Wherever a method is named below, the value is a machine-learned estimate of what it would give, not a calculation or measurement. Some random noise has been added.

According to ML-predicted r2SCAN+rVV10, the relaxed work of separation for the Ag(111)/tugarinovite-type MoO2(-101) boundary decorated with S impurities at 1.3e15 cm⁻² (remark: this method has passed no lab check, and failed one on pairs that react) equals 0.6 J/m2.
For the N2Se2V cluster in silicon (remark: all defects neutral), the total vacancy-dopant binding energy at the ML-predicted HSE06 level of theory is 10.7 eV.
The ML-predicted HSE06 functional places the pair dissociation energy (energy needed to split the neutral pair into isolated neutral defects) for a single F adatom as a nearest neighbour of an added Cr atom on top of the layer in monolayer WSe2 at 3.3 eV.
The table lists the ML-predicted r2SCAN segregation energy (negative when the best interface site is more stable than a site inside the semiconductor) for the Mg-on-Ge substitution at the TaGe2 (CrSi2 type)/Ge(111) interface (remark: an idealized interface) as -2.0 eV.
Estimated interfacial work of separation for an interface holding an amount of B equivalent to 2/3 ML between Mo(110) and TaN(001) (rock salt structure) (remark: not checked against measurements) (ML-predicted r2SCAN): 3.38 J/m².
The value we adopt for the ML-predicted r2SCAN+rVV10 film-substrate work of separation (including relaxation, with the impurity remaining on the surface where it is more stable) of Cu(111) bonded to corundum-type Al2O3(11-20) with 8.4e14 atoms/cm² of Al in between (remark: this method failed a lab check: a work of adhesion's change between two substrates) is 1.7 J/m².
When the nearest-neighbour configuration of the Ge vacancy and an interstitial Mn atom in SiGe, ordered as zinc blende (the real alloy is random) is treated with ML-predicted HSE06, the complex binding energy (sum of the two neutral formation energies minus that of the neutral pair) is about 3.12 eV.
Based on ML-predicted HSE06, the binding energy (drop in energy from two distant neutral defects to one neutral pair) for Al occupying one Si site paired with interstitial Au at nearest-neighbour distance in Si3N4 is estimated at about 1.9 eV.
With ML-predicted HSE06, the binding energy (neutral pair relative to its separate neutral parts, positive if bound) for an interstitial Ru atom and an extra Zr atom between lattice sites on neighbouring sites in CaF2 is 1.2 eV.
The table lists the ML-predicted r2SCAN segregation energy (negative when the best interface site is more stable than a site inside the semiconductor) for an extra Mn atom between lattice sites at the amorphous Zr0.6Tm0.4O1.54N0.17/Si(001) interface (remark: an idealized interface; a learned potential made the glass) as -3.3 eV.
The ML-predicted r2SCAN+rVV10 functional places the relaxed work of separation (cost per unit area of detaching the film, with the impurity on the more favourable face) for the NiAl(110)-on-Si-ended CoSi(111) (FeSi structure) interface carrying H at a dose of 6.8e14 cm^-2 (remark: this method has passed no lab check, and failed one on pairs that react) at about 2.4 J/m2.
ML-predicted r2SCAN+rVV10 predicts the separation energy per unit area (after relaxation, impurity kept on the side that minimizes the energy) for the CuZn(110)/rock salt-type ZrN(001) junction incorporating a sheet density of 3.2e14 Cl atoms per cm² (remark: this method has passed no lab check, and failed one on pairs that react) to be 0.7 J/m².
For the 1NN complex of substitutional Pd on the Ge site with the Br-on-Ge substitution in SiGe, the pair stabilization energy (energy saved by combining two neutral defects into a neutral complex) at the ML-predicted HSE06 level of theory is 1.4 eV.
The table lists the ML-predicted HSE06 pair binding strength (energy by which the neutral pair lies below its separate neutral constituents) for an interstitial Hf atom paired with the Zr_i defect at nearest-neighbour distance in germanium as 1.8 eV.
Using ML-predicted HSE06, we find that the neutral binding energy (referenced to the two isolated neutral defects, positive if pairing is favoured) for Bi at a site normally held by Se next to one Al atom adsorbed on the sheet in monolayer MoSe2 is about 0.8 eV.
